Within ML-DFT-r2SCAN, a dilute Si solute in Sc (P63/mmc) is found to have an enthalpy of solution from the pure element of -1.39 eV. Within ML-r2SCAN+rVV10 with HSE06 band edges, a CaO (100) [Fm-3m]/La2O2S (0001) [P-3m1] stack is found to have a valence band offset ΔE_v (positive if lower in La2O2S) of -0.28 eV. Within ML-DFT-r2SCAN, the interface between Ti5Si3 and CdS (10-10) is found to have a specific interfacial energy of -0.07 J/m^2. A dilute Ti impurity in Pt (platinum) was studied in ML-DFT-r2SCAN, where its enthalpy of solution from the pure element equals -4.15 eV. The (101) surface of ScPd2Au2 (P4/mnc) was studied in an ML model of the study of adsorption in HSE06+D4 (starting from r2SCAN's structures), where its Cl adsorption energy (HSE06+D4) equals -1.88 eV. Within ML-DFT-r2SCAN, SrAl2SiSb4 (I-4) is found to have a formation energy from the elements of -0.25 eV per atom. NiTe2/SnO monolayer was studied in ML-r2SCAN+rVV10 with HSE06 band edges (remark: this method failed a lab check), where its barrier height Φ_Bn equals 2.08 eV. Co (10-10)/phosphorene monolayer was studied in ML-r2SCAN+rVV10 with HSE06 band edges (remark: this method failed a lab check), where its barrier height Φ_Bn equals 0.61 eV.